Estimates, from a fitted model

For each compound: ML-estimated bulk modulus [GPa]; ML-estimated melting point [K]; ML-estimated formation enthalpy [eV/atom]; ML-estimated volume per atom [Å³ per atom]
Cd2Si | 63 854 0.02 21.9
HgSe0.25Te0.75 | 46.1 941 -0.17 32.2
CuRuP | 173 1430 -0.40 12.78
LaAu1.9Cu0.1InSn | 83 1274 -0.64 23.3
Cs2Cd2RhF9 | 48.9 1038 -2.5 16.97
CuBi2Se | 45.7 748 -0.17 26.4
In0.62Ge0.38F3.1 | 16.9 818 -2.6 14.02
LiP(SiO3)2 | 59 1035 -2.8 11.96